crystal, symmetry, system, method, remark, result
CuGe2Te3, "Immm, orthorhombic", "neutral Ge vacancy, Ge-rich", ML-r2SCAN+rVV10, -, E_f 0.04 eV
Cr2GeO5(011), "Fddd, orthorhombic", -, ML-r2SCAN+U, -, surface energy per unit area 1.39 J/m²
C2TiZr, "R-3m, rhombohedral", -, ML-r²SCAN, -, modulus of rigidity (G) 177 GPa
Ge3La2SrV4, "R3, rhombohedral", -, ML-r²SCAN, -, predicted bandgap 0.00 eV
LiSCN, R3m, "N and S on each other's sites, charge: 0", ML-r²SCAN, -, formation energy of a close antisite pair 1.24 eV
"B-S-Si-Ag glass (27 at.% S, 15 at.% Si and 6 at.% Ag, balance B)", -, -, ML-r2SCAN+rVV10, a learned potential made the glass, tensile modulus 94 GPa
Mn, P4132, dilute Sn solute, ML-r²SCAN, -, dissolution energy from the elemental solute -0.06 eV
amorphous La62Sc17As16Sr5 oxide, -, -, ML-r²SCAN, a learned potential made the glass, predicted band gap (tail states included) 3.79 eV